{"formula": "CoPt/O-terminated diamond (001) contact", "xc": "ML-r²SCAN with HSE06 band edges", "remark": "this method failed a lab check", "electron Schottky barrier [eV]": 3.15}
{"formula": "NiBi2 on InGaAs2(001)", "xc": "ML-r²SCAN with HSE06 band edges", "remark": "this method failed a lab check", "electron Schottky barrier [eV]": 0.00}
{"formula": "TiRu/O-terminated diamond (001) contact", "xc": "ML-r²SCAN with HSE06 band edges", "remark": "this method failed a lab check", "electron Schottky barrier [eV]": 3.56}
{"formula": "Ni4B3/BeTe (001) contact", "xc": "ML-r²SCAN with HSE06 band edges", "remark": "this method failed a lab check", "electron Schottky barrier [eV]": 1.75}
{"formula": "Zr2Ni/Ga2AsP (001) contact", "xc": "ML-r²SCAN with HSE06 band edges", "remark": "this method failed a lab check", "electron Schottky barrier [eV]": 0.93}
{"formula": "HfCo2/6H-SiC (000-1) contact", "xc": "ML-r²SCAN with HSE06 band edges", "remark": "this method failed a lab check", "electron Schottky barrier [eV]": 1.23}
{"formula": "MoB/InGaP2 (001) contact", "xc": "ML-r²SCAN with HSE06 band edges", "remark": "this method failed a lab check", "electron Schottky barrier [eV]": 0.86}
{"formula": "TaIr on Ge(001)", "xc": "ML-r²SCAN with HSE06 band edges", "remark": "this method failed a lab check", "electron Schottky barrier [eV]": 0.53}